Surrogate-model predictions

With ML-r2SCAN+rVV10, we obtain for NbO (100) on top of AuSn4 (110) an ideal work of separation (W_sep) of 2.27 J/m2. Calculations on Ti3Se4 (10-10) on top of Si2N2O (100) with ML-r2SCAN+rVV10 (remark: this method failed a lab check: work of separation) yield an ideal work of separation (W_sep) of 1.79 J/m2. With ML-r2SCAN+rVV10, we obtain for Ni3Se2 (01-12) on top of InN (11-20) (remark: this method failed a lab check: work of separation) an ideal work of separation (W_sep) of 0.77 J/m2. With ML-r2SCAN+rVV10, we obtain for Pm-3m MgPd(110) on Fd-3m LaNi2(110) an ideal work of separation (W_sep) of 2.52 J/m2. Calculations on ZrAl3 (101) on top of ScGe (111) with ML-r2SCAN+rVV10 yield an ideal work of separation (W_sep) of 2.08 J/m2. With ML-r2SCAN+rVV10, we obtain for YSb (100) on top of Rb2SnCl6 (100) (remark: this method failed a lab check: work of separation) an ideal work of separation (W_sep) of 0.23 J/m2. Calculations on Ca (111) on top of AlAs (100) with ML-r2SCAN+rVV10 (remark: this method failed a lab check: work of separation) yield an ideal work of separation (W_sep) of 1.88 J/m2. With ML-r2SCAN+rVV10, we obtain for Ag2ZnSnS4 (001) on top of ZnAl2O4 (100) an ideal work of separation (W_sep) of 0.95 J/m2. With ML-r2SCAN+rVV10, we obtain for TiSi2 (021) [Cmcm] on top of Ba2ZnSb2 (110) (remark: this method failed a lab check: work of separation) an ideal work of separation (W_sep) of 0.9 J/m2. With ML-r2SCAN+rVV10, we obtain for Sn (100) on top of CuAu3 (110) an ideal work of separation (W_sep) of 1.89 J/m2. Calculations on hexagonal GaN (10-10) on top of CaO (100) with ML-r2SCAN+rVV10 yield an ideal work of separation (W_sep) of 1.04 J/m2. Calculations on Cu3Al (021) on top of V2AlC (0001) with ML-r2SCAN+rVV10 yield an ideal work of separation (W_sep) of 4.25 J/m2. Calculations on α-W (110) on top of Pt5Se4 (001) with ML-r2SCAN+rVV10 yield an ideal work of separation (W_sep) of 2.76 J/m2. Calculations on Al (111) on top of RbNdS2 (10-11) with ML-r2SCAN+rVV10 (remark: this method failed a lab check: work of separation) yield an ideal work of separation (W_sep) of 0.42 J/m2. Calculations on Nb (100) on top of InF3 (11-20) with ML-r2SCAN+rVV10 (remark: this method failed a lab check: work of separation) yield an ideal work of separation (W_sep) of 2.83 J/m2. With ML-r2SCAN+rVV10, we obtain for Ti (0001) bonded to N-terminated Ti3AlN (111) (antiperovskite type) (remark: this method has passed no lab check, and failed one on pairs that react) a separation work of 4.52 J/m2. With ML-r2SCAN+rVV10, we obtain for Cmcm HfSi2(010) on P4/nmm CaHBr(001) (remark: this method failed a lab check: work of separation) an ideal work of separation (W_sep) of 0.16 J/m2. With ML-r2SCAN+rVV10, we obtain for Rh2P (110) on top of Be (10-11) an ideal work of separation (W_sep) of 3.5 J/m2. With ML-r2SCAN+rVV10, we obtain for MoN (11-20) on top of CoAl (110) an ideal work of separation (W_sep) of 3.3 J/m2. Calculations on V3Sn (100) on top of Zr2Se (110) with ML-r2SCAN+rVV10 yield an ideal work of separation (W_sep) of 3 J/m2. With ML-r2SCAN+rVV10, we obtain for W2B (001) on top of Bi2OS2 (001) (remark: this method failed a lab check: work of separation) an ideal work of separation (W_sep) of 2.97 J/m2. Calculations on Sr (001) bonded to TaN (001) (rock salt structure) with ML-r2SCAN+rVV10 (remark: this method has passed no lab check, and failed one on pairs that react) yield a separation work of 1.27 J/m2. With ML-r2SCAN+rVV10, we obtain for P63/mmc C(0001) on I4/mmm TiH2(101) an ideal work of separation (W_sep) of 0.54 J/m2. Calculations on Ir2P (111) on top of Ge (100) with ML-r2SCAN+rVV10 (remark: this method failed a lab check: work of separation) yield an ideal work of separation (W_sep) of 2.93 J/m2.